Machine-learning estimates, not calculations

Formula & Theory & Remark & Interfacial work of separation [J/m²] \\
\hline
Fd-3m Bi2Ir2O7(111) on Pm-3m Sr3SnO(100) & estimated r2SCAN+rVV10 & - & 2.88 \\
Pt3Sn(111) on Mo-ended SrMoO3(001) (cubic perovskite structure) & estimated r2SCAN+rVV10 & this method has passed no lab check, and failed one on pairs that react & 1.86 \\
cubic ScRh3(111)/trigonal SrZn2As2(0001) interface & estimated r2SCAN+rVV10 & this method failed a lab check: work of separation & 2.3 \\
cubic ThTe(110)/hexagonal MgB2(10-11) interface & estimated r2SCAN+rVV10 & - & 1.84 \\
cubic PaIr3(111)/cubic ScSb(100) interface & estimated r2SCAN+rVV10 & - & 2.47 \\
Fm-3m ScSe(100) on R-3m PtCoO2(01-12) & estimated r2SCAN+rVV10 & - & 2.58 \\
tetragonal MoB(001)/rhombohedral NaErS2(10-14) interface & estimated r2SCAN+rVV10 & this method failed a lab check: work of separation & 1 \\
P-3m1 Co2AlSi2(01-11) on Pbcm PbO(100) & estimated r2SCAN+rVV10 & this method failed a lab check: work of separation & 0.41 \\
cubic HoRh(100)/cubic V3Sb(110) interface & estimated r2SCAN+rVV10 & - & 4.97 \\
cubic ZnTe(111)B/cubic BaF2(111) interface & estimated r2SCAN+rVV10 & - & 0.34 \\
hexagonal Os(0001)/tetragonal Pt2Si(101) interface & estimated r2SCAN+rVV10 & - & 3.52 \\
tetragonal Na2HgO2(001)/cubic K2PdCl6(100) interface & estimated r2SCAN+rVV10 & - & 0.3 \\